According to ML-r2SCAN+rVV10 with HSE06 band edges, Pm-3n V3Sb(110) on Imma Zn2SnO4(001) [spinel (100)] (remark: this method failed a lab check) has an electron barrier of -0.1 eV.
At the ML-r2SCAN+rVV10 level, Au(111) on Nb2C(0001) (anti-CdI2 structure) (remark: this method failed a lab check) shows a work of separation of 4.1 J/m².